MgIn2Ca6 [C2/m, #12]
functional: ML-r2SCAN meta-GGA
interband ε2 (1 eV): 36

MgRh6Si3P [P-6m2]
functional: ML-r2SCAN meta-GGA
interband ε2 (1 eV): 29

MoNiAu [Imm2, #44]
functional: ML-r2SCAN meta-GGA
interband ε2 (1 eV): 43

Si3GeAsS [P4/mmm]
functional: ML-r2SCAN+rVV10
interband ε2 (1 eV): 2.1

Co6TaOs8 [P-31m]
functional: ML-r2SCAN meta-GGA
interband ε2 (1 eV): 74

TiMnP [P-62m, #189]
functional: ML-r2SCAN meta-GGA
interband ε2 (1 eV): 36

HoPtIn [P-62m, #189]
functional: ML-r2SCAN meta-GGA
interband ε2 (1 eV): 23

NbLu4Zn [F-43m, #216]
functional: ML-r2SCAN meta-GGA
interband ε2 (1 eV): 44